Surrogate-model predictions

Compound & Method & Remark & Work of separation [J/m²] \\
\hline
P-6m2 MoP(10-10) on Pa-3 MgSe2(100) & ML-estimated r2SCAN+rVV10 & this method failed a lab check: work of separation & 0.97 \\
trigonal Sb$_{2}$Te(0001) on orthorhombic CsS(101) & ML-estimated r2SCAN+rVV10 & this method failed a lab check: work of separation & 0.21 \\
hexagonal Zr(10-11) on rhombohedral Ni$_{3}$S$_{2}$(01-12) & ML-estimated r2SCAN+rVV10 & - & 4.22 \\
cubic YB$_{12}$(110) on C-type Dy$_{2}$O$_{3}$(110) & ML-estimated r2SCAN+rVV10 & this method failed a lab check: work of separation & 2.66 \\
Fd-3m LiGa(110) on P-31c Ti6O(0001) & ML-estimated r2SCAN+rVV10 & - & 2.68 \\
fcc Pt(110) on chalcopyrite CuAlTe$_{2}$(110) & ML-estimated r2SCAN+rVV10 & this method failed a lab check: work of separation & 2.54 \\
tetragonal MgF$_{2}$(100) on orthorhombic Bi$_{2}$SiO$_{5}$(110) & ML-estimated r2SCAN+rVV10 & - & 0.2 \\
orthorhombic Ag$_{2}$BaSnS$_{4}$(001) on cubic CsAu(110) & ML-estimated r2SCAN+rVV10 & - & 0.45 \\
monoclinic Co$_{2}$Al$_{9}$(001) on cubic TaC(100) & ML-estimated r2SCAN+rVV10 & - & 2.27 \\
Fm-3m Th(111) on Cmcm FeAl6(001) & ML-estimated r2SCAN+rVV10 & - & 2.75 \\
monoclinic Ni$_{5}$Ge$_{3}$(100) on tetragonal TaMoN(001) & ML-estimated r2SCAN+rVV10 & - & 2.13 \\
hexagonal CaTa$_{4}$O$_{11}$(10-12) on wurtz-kesterite Ag$_{2}$ZnSiS$_{4}$(010) & ML-estimated r2SCAN+rVV10 & - & 0.89 \\